ML-DFT-r2SCAN gives HgPoS2 (space group P63/mmc, no. 194) a width of the hyperbolic frequency range of 0.001 eV.
ML-DFT-r2SCAN predicts that CaAgAl4 (space group Cmcm) has a width of the hyperbolic frequency range of 0.000 eV.
ML-DFT-r2SCAN predicts that Mg4Ta7 (space group C2/m, no. 12) has a width of the hyperbolic frequency range of 0.000 eV.
ML-DFT-r2SCAN predicts that Sr5Al9 (space group R-3m, no. 166) has a width of the hyperbolic frequency range of 0.000 eV.
ML-DFT-r2SCAN predicts that Sr2Pt4Ga3 (space group Cmce, no. 64) has a width of the hyperbolic frequency range of 0.000 eV.
ML-r2SCAN+rVV10 gives La5CeTe6 (space group C2/m, no. 12) a width of the hyperbolic frequency range of 0.000 eV.
ML-DFT-r2SCAN predicts that Cs16In49Ga7Sb8 (space group Cm, no. 8) has a width of the hyperbolic frequency range of 0.000 eV.
ML-DFT-r2SCAN predicts that CaAl4Fe3CuPt (space group Cmcm) has a width of the hyperbolic frequency range of 0.000 eV.